# Properties predicted by machine learning for materials that may not exist (not simulated directly)

ML-DFT (r2SCAN) run on triclinic H₃O₁₂RbV₄ in P1 finished: formation energy = -2.1 eV/atom
ML-DFT (r2SCAN) run on rhombohedral C₂Zr₃ in R3̄c finished: formation energy = -0.8 eV/atom
ML-r2SCAN+rVV10 run on monoclinic GeO in P2₁/c finished: formation energy = -1.2 eV/atom
ML-DFT (r2SCAN) run on monoclinic Cd₃CoCs₂KNiS₇ in P2₁/m finished: formation energy = -0.9 eV/atom
ML-DFT (r2SCAN) run on monoclinic Co₃Er₂Ge₅ in C2/c finished: formation energy = -0.5 eV/atom
ML-DFT (r2SCAN) run on VWPd4CuGe in P4/mmm finished: formation energy = -0.2 eV/atom
ML-DFT (r2SCAN) run on rhombohedral Be₂Ni₃Si₂ in R3̄m finished: formation energy = -0.4 eV/atom
ML-DFT (r2SCAN) run on orthorhombic KO₆RuTe in Imma finished: formation energy = -1.3 eV/atom
ML-r2SCAN+rVV10 run on rhombohedral Cl₃InSn in R3̄ finished: formation energy = -1.1 eV/atom
ML-DFT (r2SCAN) run on tetragonal Hf₄InNi₂Rh in P4mm finished: formation energy = -0.5 eV/atom
ML-DFT (r2SCAN) run on orthorhombic F₅NaOTiZn in Imma finished: formation energy = -3.1 eV/atom
ML-DFT (r2SCAN) run on tetragonal Pd₆RuSb in P4/mmm finished: formation energy = -0.1 eV/atom